Calculated results with some random noise added

approximate HSE06 run on C [Fd-3m], single C interstitial and the Mg_C substitutional defect side by side (remark: Mg_C–C_i(+2) has rearranged away from the named sites; Mg_C–C_i(+1) has rearranged away from the named sites) finished: +2/+1 level relative to the VBM = 2.6 eV
approximate HSE06 run on monoclinic Ga2O3, nearest-neighbor pair of zirconium replacing a gallium atom and lithium on the gallium site finished: transition level above valence band (+2/+1) = 0.6 eV
approximate HSE06 run on c-BN, C on N's site next to Mg on B's site finished: location of ε(+1/0) above the valence band edge = -0.17 eV
approximate HSE06 run on polar orthorhombic HfO2 [Pca21], nearest-neighbor pair of a vacant Hf site and F on the O site (remark: the host may rearrange around F_O–v_Hf(0); F_O–v_Hf can rearrange into a lower defect) finished: transition level above valence band (0/-1) = 1.66 eV
approximate HSE06 run on molybdenite (MoS2) [P63/mmc], complex of F substituting for S and W replacing a Mo atom finished: position of the 0/-1 level above the VBM = 1.13 eV
approximate HSE06 run on bixbyite Y2O3, Al substituting for Y next to an Al atom occupying an Y site finished: transition level above valence band (0/-1) = 5.43 eV
approximate HSE06 run on monoclinic ZrO2 [P21/c], Ta replacing a Zr atom next to an extra, interstitial H atom finished: 0/-1 ionization level above the VBM = 4.11 eV
approximate HSE06 run on hafnon (HfSiO4), N on O's site next to a vacancy of O (remark: the host may rearrange around N_O–v_O(+7); N_O–v_O(+7) may not be converged; the host may rearrange around N_O–v_O(+6); N_O–v_O(+6) may not be converged) finished: transition level for +7/+6 relative to the VBM = 0.23 eV